These calculated values have been blurred a little, so none is exact

## zinc-blende ZnSe, nearest-neighbour pair of an empty Zn lattice site and the H_i defect
approximate HSE06 results
binding energy when E_F lies at mid-gap: 1.97 eV

## bixbyite In2O3, Zn on In's site next to Zn on In's site
approximate HSE06 results
remark: the host may rearrange around Zn_In–Zn_In(+2); the host may rearrange around Zn_In(+1)
binding energy associated with Zn_In(+1) + Zn_In(+1) → Zn_In–Zn_In(+2): 1.14 eV

## alpha-quartz SiO2 (P3221), Hf_Si-H_i pair
approximate HSE06 results
binding energy of the complex formed via Hf_Si(0) + H_i(-1) → Hf_Si–H_i(-1): 0.59 eV

## litharge-type SnO, nearest-neighbour configuration of one H atom in an interstitial position and one Y atom in place of a host Sn atom
approximate HSE06 results
energy gain upon Y_Sn(+1) + H_i(+1) + 2 e⁻ → Y_Sn–H_i(0): 1.79 eV

## o-HfO2 (Pca21), Sr on Hf's site next to Ta on Hf's site
approximate HSE06 results
remark: some electrons of Sr_Hf–Ta_Hf(-4) may be the host's own
binding energy (positive if they attract) (Sr_Hf(-2) + Ta_Hf(-2) → Sr_Hf–Ta_Hf(-4)): -0.08 eV

## α-Al2O3, La_Al-V_O complex
approximate HSE06 results
remark: a lower state of La_Al–v_O(+3) may be missing
pair binding energy at total charge +3: 1.82 eV

## C (Fd-3m), Ge at a C site next to a vacancy on the C site
approximate HSE06 results
energy gain upon Ge_C(0) + v_C(-2) → Ge_C–v_C(-2): 8.13 eV

## HfZrO4 (Pc), Al_Zr-Y_Zr pair, an ordered alloy
approximate HSE06 results
remark: the host may rearrange around Al_Zr–Y_Zr(+1); the host may rearrange around Al_Zr(+1)
fixed-charge binding energy for Al_Zr(+1) + Y_Zr(0) → Al_Zr–Y_Zr(+1): 0.86 eV

## hexagonal La2O3, N on O's site next to Sr on La's site
approximate HSE06 results
remark: the host may rearrange around N_O–Sr_La(+2); the host may rearrange around N_O(+3); N_O(+3) may not be converged
binding energy of the complex formed via N_O(+3) + Sr_La(-1) → N_O–Sr_La(+2): 0.71 eV

## silicon, nearest-neighbour pair of N at a site normally held by Si and a single C interstitial
approximate HSE06 results
binding energy of the pair in charge state -1: 3.08 eV

## β-Ga2O3, Al on Ga's site next to F on O's site
approximate HSE06 results
binding energy of the +1 complex: -0.01 eV

## zircon-type ZrSiO4, vacancy on the O site next to a V_Zr vacancy
approximate HSE06 results
remark: the host may rearrange around v_O–v_Zr(+3); v_O–v_Zr(+3) may not be converged; the host may rearrange around v_Zr(+1); a lower state of v_Zr(+1) may be missing
binding energy (positive if they attract) (v_O(+2) + v_Zr(+1) → v_O–v_Zr(+3)): 1.62 eV

## m-ZrO2, nearest-neighbour pair of one H atom in an interstitial position and the Sr_Zr substitutional defect
approximate HSE06 results
remark: the host may rearrange around Sr_Zr–H_i(+2); a lower state of Sr_Zr–H_i(+2) may be missing; the host may rearrange around Sr_Zr(+2)
binding energy at E_F = the host's own trapped hole's level: 0.28 eV

## zinc-blende InP (F-43m), sulfur atom occupying a phosphorus site next to the indium vacancy
approximate HSE06 results
remark: S_P–v_In(+1) can rearrange into a lower defect; S_P–v_In can rearrange into a lower defect; v_In(0) can rearrange into a lower defect; the host may rearrange around v_In(0); v_In can rearrange into a lower defect
binding energy for S_P(+1) + v_In(0) → S_P–v_In(+1): 0.06 eV

## wurtzite AlN, Y on the Al sublattice in the first coordination shell of Zn on the Al sublattice
approximate HSE06 results
binding energy (Fermi level at the conduction band's bottom): -0.28 eV

## 3C-SiC (F-43m), Al on Si's site next to B on C's site
approximate HSE06 results
binding energy (positive if they attract) (Al_Si(-1) + B_C(0) → Al_Si–B_C(-1)): 0.45 eV

## SiGe, ordered as zinc blende (the real alloy is random), complex of tin replacing a germanium atom and a vacancy on the germanium site
approximate HSE06 results
remark: Sn_Ge–v_Ge(0) can rearrange into a lower defect; Sn_Ge(0) can rearrange into a lower defect; v_Ge(0) can rearrange into a lower defect
binding energy of the pair in charge state 0: 0.62 eV

## wurtzite GaN (P63mc), Ge_Ga substitution paired with Mg replacing a Ga atom
approximate HSE06 results
complex binding energy for total charge 0: 0.51 eV

## zinc-blende GaP, tellurium atom occupying a phosphorus site next to a vacant phosphorus site
approximate HSE06 results
remark: Te_P–v_P can rearrange into a lower defect; v_P can rearrange into a lower defect
binding energy (positive if they attract) (between neutral defects): 2.08 eV

## In0.5Ga0.5As, with In and Ga in alternate (001) planes (the real alloy is mostly random), H interstitial beside a Te_As substitution
approximate HSE06 results
remark: the host may rearrange around Te_As–H_i(0)
binding energy when E_F lies at the conduction band's bottom: 0.64 eV